# ML estimates for materials that may not exist (not calculations)

LiAuI4 [P21/c, No. 14] was studied in ML-r2SCAN+rVV10, where its mean electron effective mass equals 0.80 electron masses.
Within ML-r²SCAN, K3LaW2O9 [P63/mmc, No. 194] is found to have a mean electron effective mass of 2.32 electron masses.
LiLaP2Se6 [C2, No. 5] was studied in ML-r2SCAN+rVV10, where its mean electron effective mass equals 1.14 electron masses.
Within ML-r2SCAN+rVV10, Tl4I4Cl3F [Cmme, No. 67] is found to have a mean electron effective mass of 0.71 electron masses.
Si18H26CuN4O4 [P-1] was studied in ML-r2SCAN+rVV10, where its mean electron effective mass equals 7.5 electron masses.
Ba8Bi5Br [I-4, No. 82] was studied in ML-r2SCAN+rVV10, where its mean electron effective mass equals 0.34 electron masses.
Ba9Na3Sr3Al2Si5S14 [R3c, No. 161] was studied in ML-r²SCAN, where its mean electron effective mass equals 1.36 electron masses.
Within ML-r2SCAN+rVV10, C14H16N2S [P-1, No. 2] is found to have a mean electron effective mass of 5.2 electron masses.
C15H15NO3S [P-1, No. 2] was studied in ML-r2SCAN+rVV10, where its mean electron effective mass equals 7.6 electron masses.
LiCaMg32ScO35 [C2, No. 5] was studied in ML-r2SCAN+rVV10, where its mean electron effective mass equals 0.40 electron masses.
Within ML-r2SCAN+rVV10, Si3Bi2Te3P2 [P21, No. 4] is found to have a mean electron effective mass of 0.39 electron masses.
TmMoO4 [I4122, No. 98] was studied in ML-r2SCAN+U, where its mean electron effective mass equals 2.65 electron masses.
Ga4SnHg2GeTe13 [Ccce, No. 68] was studied in ML-r2SCAN+rVV10, where its mean electron effective mass equals 0.53 electron masses.
Within ML-r2SCAN+U, Li3GaCo5O12 [Pm, No. 6] is found to have a mean electron effective mass of 10.7 electron masses.
dithulium trisulfide [Pnma, No. 62] was studied in ML-r2SCAN+rVV10, where its mean electron effective mass equals 0.45 electron masses.
Within ML-r²SCAN, YCuOSe [P4/nmm, No. 129] is found to have a mean electron effective mass of 0.29 electron masses.
Within ML-r2SCAN+U+rVV10, Bi2MnCl8 [C2/m, No. 12] is found to have a mean electron effective mass of 0.88 electron masses.
Within ML-r2SCAN+rVV10, SrYAuTe3 [P21/m, No. 11] is found to have a mean electron effective mass of 0.36 electron masses.
C8H8CoF3N4O3S [P-1, No. 2] was studied in ML-r2SCAN+rVV10, where its mean electron effective mass equals 12.4 electron masses.
Within ML-r2SCAN+rVV10, H38Au5C29BrN3O2 [P-1] is found to have a mean electron effective mass of 3.6 electron masses.
Within ML-r²SCAN, Tl2ZnCl8 [C2/m] is found to have a mean electron effective mass of 0.51 electron masses.
Fr2EuCl4 [Pmma] was studied in ML-r2SCAN+rVV10, where its mean electron effective mass equals 0.41 electron masses.
Be3Se2Te [Cc, No. 9] was studied in ML-HSE06 with spin-orbit coupling where it matters, over all directions, where its mean electron effective mass equals 0.38 electron masses.
RbCsHfS3 [C2/c, No. 15] was studied in ML-r2SCAN+rVV10, where its mean electron effective mass equals 1.23 electron masses.